formula, space group, system, method, remark, result
strontium sulfite (SrSO3), "Pnma, no. 62", -, ML-r2SCAN+U, without LO-TO splitting, highest optical phonon frequency at Γ 1005 cm^-1
"interface between largely disordered Re3Ca and zirconia, with 4.5 interfacial O atoms per nm²", -, -, ML-DFT (r2SCAN), a learned potential made the glass; this method failed a lab check, effective work function (EWF) 3.64 eV
In0.9375Ga0.0625Sb/InSb on InSb(110), -, -, ML-HSE06 + spin-orbit coupling, this method failed a lab check, conduction-band edge of InSb above that of In0.9375Ga0.0625Sb 0.06 eV
Bi2PoTeSe, "R-3m, no. 166", -, ML-r2SCAN+rVV10, -, bulk modulus 32.2 GPa
Y4HfN5, I4, (103) surface, ML-DFT (r2SCAN), -, vacuum work function 1.76 eV
TlMnNpSe3, "P21/m, no. 11", -, ML-r2SCAN+rVV10, -, me* 5.0 m_0
HfAgSi, P-6m2, (0001) surface, ML-DFT-PBEsol, -, vacuum work function 3.81 eV
(SiO2)0.897(TiO2)0.072(Y2O3)0.031 glass, -, -, an ML model of a learned potential, -, mass density 2.34 g/cc